Estimated by a model fitted to DFT

β-Ga2O3 (space group C2/m), single Ga interstitial adjacent to the Mn interstitial / ML-predicted HSE06 / binding energy of the pair in charge state +4: -0.68 eV
Si-I, beryllium atom at an interstitial site paired with a silicon interstitial / ML-predicted HSE06 (remark: shallow levels aren't counted) / E_C − ε(+1/0): 0.6 eV
anatase TiO2, Si substituting for Ti paired with one Mg atom in place of a host Ti atom at nearest-neighbour distance / surrogate HSE06 (remark: shallow levels aren't counted) / transition level above valence band (+1/0): 0.83 eV
Cu (space group Fm-3m), F(Cu) diffusing via V(Cu), fcc / ML-predicted r2SCAN / hopping barrier for long-range diffusion: 0.7 eV
quartz (SiO2) (space group P3221), 1NN complex of C substituting for O with an extra O atom between lattice sites / surrogate HSE06 (remark: shallow levels aren't counted) / (0/-1) level measured from the valence band maximum: 5.16 eV
HfZrO4 (space group Pc), Zn at a site normally held by Hf next to Sr at a site normally held by Hf, an ordered alloy / ML-estimated HSE06 / defect-pair binding energy for Sr_Hf(0) + Zn_Hf(-2) → Sr_Hf–Zn_Hf(-2): 1.21 eV
CoSi2, Ta_Si + V_Si complex, fluorite-type / ML-r2SCAN / migration energy: 2.06 eV
wurtzite ZnO, Mo_Zn substitutional defect immediately neighbouring F occupying one O site / estimated HSE06 / binding energy (positive if they attract) (F_O(+1) + Mo_Zn(+1) + e⁻ → F_O–Mo_Zn(+1)): -0.19 eV
zinc-blende InP (space group F-43m), nearest-neighbour configuration of a vacancy on the P sublattice and an interstitial F atom / ML-HSE06 / binding energy evaluated at the conduction band's bottom: 0.83 eV
alpha-Al2O3 (space group R-3c), Na on the Al sublattice adjacent to the V_Al defect / surrogate HSE06 / binding energy of the complex formed via Na_Al(0) + v_Al(+2) → Na_Al–v_Al(+2): 1.64 eV
romarchite (SnO), Ba at a site normally held by Sn in the first coordination shell of the Cu-on-Sn substitution / ML-HSE06 (remark: shallow levels aren't counted) / energy of the 0/-1 transition above the valence band top: 0.27 eV
m-HfO2, Sr on Hf's site next to interstitial Mn / surrogate HSE06 (remark: shallow levels aren't counted) / 0/-1 level, VBM-referenced: 3.24 eV
cubic Sc2O3 (space group Ia-3), interstitial Fe and substitutional Lu on the Sc site on neighbouring sites / ML-HSE06 / stabilization energy of the pair in Lu_Sc(0) + Fe_i(+3) → Lu_Sc–Fe_i(+3): 0.01 eV
cubic GaSb, Cl_i interstitial beside substitutional silicon on the gallium sublattice / ML-estimated HSE06 / reaction energy gain for Si_Ga(+1) + Cl_i(+1) → Si_Ga–Cl_i(+2): -0.04 eV
cubic In2O3, nearest-neighbor pair of tin replacing an indium atom and antimony replacing an indium atom / estimated HSE06 / association energy for Sb_In(+2) + Sn_In(+1) → Sb_In–Sn_In(+3): -0.7 eV
zinc-blende ZnTe, Zr atom occupying a Zn site beside Sc in place of one Zn atom / ML-estimated HSE06 (remark: shallow levels aren't counted) / ε(+1/0) referenced to the valence band edge: 2.06 eV
wurtzite GaN (space group P63mc), nearest-neighbor pair of a V_N vacancy and yttrium in place of one gallium atom / surrogate HSE06 / pair binding energy at total charge -1: 0.94 eV
zinc blende SiGe, Ge-site vacancy complexed with vanadium replacing Ge, an ordered alloy / ML-predicted HSE06 / Eb for vanadium_Ge′ + V_Ge^{×} ⇌ (vanadium_Ge–V_Ge)′ (isolated defects minus complex): 0.83 eV
SiC (space group P63mc), +2 state of interstitial Co atoms, 4H / estimated r2SCAN / rate-limiting migration barrier: 2.33 eV
cubic ZnS, K-on-Zn substitution next to Zr on the Zn sublattice / ML-HSE06 (remark: shallow levels aren't counted) / transition level for +1/-1 relative to the VBM: 2.72 eV
Ag (space group Fm-3m), Na migration by the vacancy mechanism, fcc, on Ag's site, paired with a vacancy of Ag / estimated r2SCAN / hopping barrier for long-range diffusion: 0.72 eV
InGaZnO4 (space group P2/m), Ag substituting for Ga immediately neighbouring Ba on the In sublattice, an ordered alloy / ML-HSE06 / binding energy (positive if they attract) (Ag_Ga(-2) + Ba_In(-1) → Ag_Ga–Ba_In(-3)): -0.48 eV
hexagonal La2O3, C on La's site next to Sn on La's site / surrogate HSE06 (remark: shallow levels aren't counted) / transition level for +3/+2 relative to the VBM: 0.58 eV
wurtzite AlN, La at an Al site paired with an Y_Al substitution / ML-predicted HSE06 (remark: shallow levels aren't counted) / transition level above valence band (+1/0): 0.58 eV
germanium, K_i-Li_i pair / ML-predicted HSE06 / binding energy (positive if they attract) (Fermi level at the valence band's top): -0.16 eV
ZnSe (space group F-43m), Te on Se moving with a neighbouring V_Se in the 0 charge state, zinc-blende / estimated HSE06 / hopping barrier for long-range diffusion: 2.49 eV
cubic BN, P_N-Zn_B complex / estimated HSE06 / stabilization energy of the pair in P_N(+1) + Zn_B(0) → P_N–Zn_B(+1): 2.07 eV
zinc-blende GaAs (space group F-43m), N_i interstitial next to a Ni atom at an interstitial site / estimated HSE06 / binding energy of the complex formed via N_i(+1) + Ni_i(0) → N_i–Ni_i(+1): 0.74 eV
rhombohedral LaAlO3 (space group R-3c), B on the La sublattice and the La monovacancy on neighbouring sites / surrogate HSE06 (remark: shallow levels aren't counted) / transition level above valence band (+1/0): 0.45 eV
rutile SnO2, Ca_Sn-Zr_Sn pair / estimated HSE06 / binding energy (positive if they attract) (Ca_Sn(-1) + Zr_Sn(0) → Ca_Sn–Zr_Sn(-1)): 0.5 eV
orthorhombic Si₂N₂O (space group Cmc2₁), vanadium hopping between interstitial positions, charge state 0 / ML-estimated r²SCAN / migration barrier: 0.68 eV
LiTaO3, diffusing Ru interstitials with charge +4, rhombohedral / surrogate r2SCAN / migration enthalpy: 2.37 eV